These notes report only estimates from a machine-learned model of what the named methods would give, not calculations or measurements. Some random noise has been added.

We report the estimated HSE pairing energy for neutral pair from neutral constituents (energy released on pairing) for B on Ge's site next to Ca on Ge's site in diamond-cubic Ge (Fd-3m) as 0.8 eV.
For a system consisting of substitutional chromium complexed with the gold interstitial (Cr$_\text{Ge}$–Au$_\text{i}$) in α-Ge, the estimated HSE binding energy E$_b$ (neutral pair from neutral constituents, positive if bound) is 1.6 eV.
The binding energy (positive if they attract) (between neutral defects) obtained with estimated HSE for the (F$_{i}$ + Ti$_{i}$) complex in tetragonal germanium(IV) oxide is about 5.00 eV.
Checked the estimated r2SCAN+rVV10 interfacial work of separation for a layer of CoAl(110) on a substrate of TiO$_{2}$(101) (rutile structure) with silicon impurities at 1.1e15 cm⁻² sandwiched between them (remark: this method failed a lab check: a work of adhesion's change between two substrates) and got 1.7 J m-2.
Evaluating the trapping energy (energy released when the neutral cluster binds one more neutral interstitial) for the complex formed when an interstitial titanium atom joins a vacant site bordered by two Se in substitutional positions in diamond-cubic Ge (Fd-3m) with estimated HSE gives 2.30 eV.
